Calculated results with some random noise added

{"compound": "monoclinic HfO2", "space_group": "P21/c", "system": "barium substituting for hafnium paired with a carbon atom occupying an oxygen site", "method": "approximate HSE06", "remark": "Ba_Hf–C_O(-2) has rearranged away from the named sites; the host may rearrange around Ba_Hf–C_O(-2)", "energy of the +2/-2 transition above the valence band top [eV]": 3.66}